Estimates from a network trained on simulations for possibly hypothetical materials (not first-principles results):

ML-r²SCAN + SOC run on rhombohedral NiZr(CO3)2 (space group R-3c) finished: conduction spin splitting coefficient α = 0.0000 eV Å
ML-r²SCAN + SOC run on triclinic C19H17ClO3 (space group P-1) finished: conduction spin splitting coefficient α = 0.0000 eV Å
ML-r²SCAN + SOC run on triclinic Tl2SiN2 (space group P-1) finished: conduction spin splitting coefficient α = 0.0000 eV Å
ML-r²SCAN + SOC run on monoclinic Cs2PbIn2O6 (space group C2/m) finished: conduction spin splitting coefficient α = 0.0000 eV Å
ML-r²SCAN + SOC run on rhombohedral ordered PtBr0.5Cl0.5 (space group R3m) finished: conduction spin splitting coefficient α = 0.4538 eV Å
ML-r²SCAN + SOC run on monoclinic BiAlSiO5 (space group C2/c) finished: conduction spin splitting coefficient α = 0.0000 eV Å
ML-r²SCAN + SOC run on orthorhombic YGeSbO5 (space group Pbca) finished: conduction spin splitting coefficient α = 0.0000 eV Å
ML-r²SCAN + SOC run on monoclinic Pb2ZrF8 (space group C2/m) finished: conduction spin splitting coefficient α = 0.0000 eV Å
ML-r²SCAN + SOC run on orthorhombic Ag2SnS2Se (space group Cmc2_1) finished: conduction spin splitting coefficient α = 0.2571 eV Å
ML-r²SCAN + SOC run on KSeO2 (space group P2/c) finished: conduction spin splitting coefficient α = 0.0000 eV Å
ML-r²SCAN + SOC run on monoclinic BiAsSe3 (space group P2_1/m) finished: conduction spin splitting coefficient α = 0.0000 eV Å
ML-r²SCAN + SOC run on orthorhombic CaYNaTe3 (space group Cmcm) finished: conduction spin splitting coefficient α = 0.0000 eV Å
ML-r²SCAN + SOC run on tetragonal ordered Mg0.5Zn0.5GeP2 (space group I-4) finished: conduction spin splitting coefficient α = 0.0652 eV Å
ML-r²SCAN + SOC run on LiSrRhF6 (space group P-31c) finished: conduction spin splitting coefficient α = 0.0000 eV Å
ML-r²SCAN + SOC run on monoclinic trizinc tellurate (Zn3TeO6) (space group P2_1/c) finished: conduction spin splitting coefficient α = 0.0000 eV Å
ML-r²SCAN + SOC run on monoclinic C8H16N4O2 (space group C2/c) finished: conduction spin splitting coefficient α = 0.0000 eV Å
ML-r²SCAN + SOC run on triclinic C4H5Se3Te (space group P-1) finished: conduction spin splitting coefficient α = 0.0000 eV Å
ML-r²SCAN + SOC run on CsSrLaO3 (space group P-3m1) finished: conduction spin splitting coefficient α = 0.0000 eV Å
ML-r²SCAN + SOC run on monoclinic AgLuCl4 (space group P2/c) finished: conduction spin splitting coefficient α = 0.0000 eV Å
ML-r²SCAN + SOC run on LuAg(SO4)2 (space group R-3) finished: conduction spin splitting coefficient α = 0.0000 eV Å
ML-r²SCAN + SOC run on triclinic Na4PdGe2S8 (space group P-1) finished: conduction spin splitting coefficient α = 0.0000 eV Å
ML-r²SCAN + SOC run on orthorhombic Y2Se2S (space group Amm2) finished: conduction spin splitting coefficient α = 0.0675 eV Å
ML-r²SCAN + SOC run on CaC4N6 (space group Pnma) finished: conduction spin splitting coefficient α = 0.0000 eV Å
ML-r²SCAN + SOC run on triclinic Zn13H9BCl3N (space group P-1) finished: conduction spin splitting coefficient α = 0.0000 eV Å